Surrogate-model predictions for possibly hypothetical materials (not first-principles results)

amorphous Fe81Si10Ti9 oxide / ML-r2SCAN with HSE06's shift (remark: a learned potential made the glass; this method failed a lab check) / predicted optical band gap Eg from the Tauc plot 3.96 eV
GeTiF6 in P-1, No. 2 / ML-r2SCAN+U and HSE06 / electronic dielectric constant 2.68
crystalline OsW on a-ZrO2, with 4.5 interfacial O atoms per nm² / ML-DFT (r2SCAN) (remark: a learned potential made the glass) / unrelaxed work of separation 3.01 J/m^2
AcSc3(GaO3)4 in P-1, No. 2 / ML-DFT (r2SCAN) (remark: without LO-TO splitting) / ω_max(Γ) 715 1/cm
hexagonal Mo2GaC(0001)/orthorhombic Zn2SnO4(010) [spinel (110)] / ML-r2SCAN+rVV10 with HSE06 band edges (remark: this method failed a lab check) / n-SBH 0.06 eV
SnBr2O6H2 in P21 / ML-r2SCAN+rVV10 / effective mass of holes 7.1 m_e
TiMn3(GaO4)3 in P-1, No. 2 / ML-r2SCAN+U / effective mass of holes 4.4 m_e
Li2Te2O7 in P-1, No. 2, point defect N_O / ML-hybrid DFT (HSE06) (remark: further charges may be stable) / charge-state transition level (1+/0) referenced to the VBM 1.49 eV
Sn(100)–CuAlO2(01−12) interface / ML-r2SCAN+rVV10 with HSE06 band edges / n-SBH 1.56 eV
Zn2PtO4 in Imma / ML-DFT (r2SCAN) / total (electronic + ionic) dielectric constant 10.9
CaMnTe2 in P-3m1, No. 164, (0001) slab, from the bulk band edges / ML-DFT (r2SCAN) / ionization energy 5.61 eV
YCrMnSi2 in P3, No. 143 / ML-DFT (r2SCAN) / modulus of rigidity 74 GPa